Estimates, from a fitted model

For each compound: ML-estimated Hill shear modulus [GPa]; ML-estimated volume per atom [Å³]
K₀.₃Na₀.₇F is 24.9 14.4
Li₂Sm₅Sb₇ is 32.9 27
ErFe₆Al₆ is 81 14.0
Nb2SiAs0.71P0.29 (P63/mmc) is 103 16.1
Al₀.₈Co₆.₀₆₇₂Ni₀.₂₅₂₈W₀.₈₈ is 105 11.5
AlBNb is 136 12.5
Ge₀.₈₉Cu₂Ga₀.₁₁Se₃ is 21.9 22
Cr₂MnGe is 85 12.6
Ti₃ErC is 69 16.8
Hf₂AlN is 108 15.4
LiHWO₄ is 19.3 12.1
Ta₀.₈₅Nb₀.₁₅MoC is 157 12.8
BeGa₂O₄ is 107 9.2
Ge2H6S is 6.1 14.8
Ca2.99Mg0.01Fe1.9Al0.1Si3O12 is 89 10.9
Rb2Mg5As4 is 21.9 26